Estimated by a model fitted to DFT

When an extra Ni atom between lattice sites in the first coordination shell of interstitial Fe in silicon is calculated with ML-predicted HSE06, the binding energy for Fe_i(0) + Ni_i(0) → Fe_i–Ni_i(0) is 0.18 eV.
We ran ML-predicted HSE06 on a nearest-neighbor pair of substitutional Sc on the Hf sublattice and Lu on the Hf site in polar orthorhombic HfO2 and found that its pair binding energy (Lu_Hf(0) + Sc_Hf(+1) → Lu_Hf–Sc_Hf(+1)) is 0.85 eV.
When B on Si's site next to Sn on Si's site in β-Si3N4 is calculated with ML-estimated HSE06, the binding energy in the neutral charge state is 0.32 eV.
We ran ML-HSE06 on the Cr_i defect directly beside Co at an interstitial site in α-Al2O3 (R-3c) and found that its binding energy (Fermi level at the valence band's top) is -2.37 eV.
We ran surrogate HSE06 on the Ca_Ga-Fe_i complex in wurtzite GaN and found that its binding energy (positive if they attract) (Ca_Ga(-1) + Fe_i(+1) → Ca_Ga–Fe_i(0)) is 0.84 eV.
We ran ML-estimated HSE06 on the Zn-on-Al substitution immediately neighbouring the Cr_i defect in wurtzite AlN (P63mc) and found that its association energy for Zn_Al(-1) + Cr_i(+1) → Zn_Al–Cr_i(0) is 1.01 eV.
We ran ML-predicted HSE06 on Pt on Si's site next to interstitial C in 4H-SiC and found that its binding energy (positive if they attract) (between neutral defects) is 2.76 eV.
We ran ML-estimated HSE06 on the first-neighbour pair formed by interstitial Cu and N at an interstitial site in molybdenite (MoS2) (P63/mmc) and found that its binding energy (positive if they attract) (Fermi level at the valence band's top) is 0 eV.
We ran ML-HSE06 on the Be_C-Li_i complex in C (Fd-3m) and found that its binding energy of the -1 complex is 3.87 eV.
We ran ML-HSE06 on a nearest-neighbor pair of a Na_i interstitial and a vacant Si site in sinoite (Si2N2O) and found that its binding energy (positive if they attract) (v_Si(-3) + Na_i(+1) → v_Si–Na_i(-2)) is 4.4 eV.
When a Cl atom occupying an O site next to substitutional F on the O sublattice in cubic Sc2O3 is calculated with surrogate HSE06, the pair binding energy (Cl_O(0) + F_O(0) → Cl_O–F_O(0)) is 0.61 eV.
When an extra Na atom between lattice sites and Ga substituting for Zr on neighbouring sites in monoclinic ZrO2 is calculated with ML-predicted HSE06, the binding energy (positive if they attract) (Ga_Zr(0) + Na_i(+1) → Ga_Zr–Na_i(+1)) is 0.63 eV.
We ran ML-HSE06 on an yttrium atom occupying a zinc site beside selenium at an oxygen site in InGaZnO4 (P2/m) (an ordered alloy) and found that its binding energy (positive if they attract) (between neutral defects) is -0.01 eV.
We ran ML-estimated HSE06 on the W_Ti substitutional defect next to one C atom in place of a host O atom in rutile (TiO2) and found that its binding energy (positive if they attract) (C_O(+4) + W_Ti(+2) → C_O–W_Ti(+6)) is 0.08 eV.
When a nearest-neighbor pair of a beryllium atom at an interstitial site and a fluorine atom occupying an oxygen site in β-Ga2O3 is calculated with estimated HSE06, the energy gain upon F_O(+1) + Be_i(0) → F_O–Be_i(+1) is 0.26 eV.
We ran surrogate HSE06 on a Si_O substitution paired with a copper atom at an interstitial site in bixbyite In2O3 and found that its energy released by the reaction Si_O(-1) + Cu_i(+1) → Si_O–Cu_i(0) is 1.17 eV.
When a nearest-neighbor pair of a Fe atom at an interstitial site and a Si_Ge substitution in diamond-cubic Ge (Fd-3m) is calculated with estimated HSE06, the neutral binding energy is 0.09 eV.
We ran surrogate HSE06 on Ba on Si's site next to a vacancy of Si in α-quartz SiO2 and found that its binding energy for all-neutral constituents is 4.95 eV.
When an yttrium vacancy next to a beryllium interstitial in cubic Y2O3 is calculated with ML-predicted HSE06, the binding energy of the -3 complex is 0.99 eV.
When a complex of Sn in place of one Zn atom and Y on the Zn site in zincite (ZnO) is calculated with ML-estimated HSE06, the binding energy with the Fermi level at the conduction band's bottom is -0.03 eV.
We ran ML-estimated HSE06 on W on Sn's site next to interstitial F in rutile SnO2 (P42/mnm) and found that its binding energy at E_F = the conduction band's bottom is 0.61 eV.
We ran ML-estimated HSE06 on a F atom at an interstitial site beside a W atom occupying a Zn site in zinc-blende ZnSe and found that its energy released by the reaction W_Zn(+2) + F_i(-1) → W_Zn–F_i(+1) is 1 eV.
When aluminum on the indium site next to carbon replacing a phosphorus atom in zinc-blende InP is calculated with surrogate HSE06, the charge-neutral pair binding energy is -0.08 eV.
We ran estimated HSE06 on the In_La-Sn_La pair in rhombohedral LaAlO3 (R-3c) and found that its binding energy (Fermi level at the valence band's top) is 0.08 eV.
We ran ML-predicted HSE06 on Ag on Si's site next to B on Si's site in SiGe, ordered as zinc blende (the real alloy is random) and found that its binding energy (positive if they attract) (Fermi level at the valence band's top) is 0.42 eV.
When the Cr_i defect paired with Co at an interstitial site at nearest-neighbour distance in antiferrodistortive SrTiO3 is calculated with ML-HSE06, the binding energy (positive if they attract) (Fermi level at the conduction band's bottom) is 0.32 eV.
When a Se atom occupying a N site next to a Li atom at an interstitial site in bulk hexagonal BN is calculated with ML-HSE06, the pair binding energy (Se_N(0) + Li_i(+1) → Se_N–Li_i(+1)) is 0.67 eV.
When Al on Hf's site next to Sr on Hf's site in Hf0.5Zr0.5O2 in hafnia's polar orthorhombic form, with Hf and Zr in alternate (001) planes is calculated with ML-HSE06, the fixed-charge binding energy (q = -3) is 0.09 eV.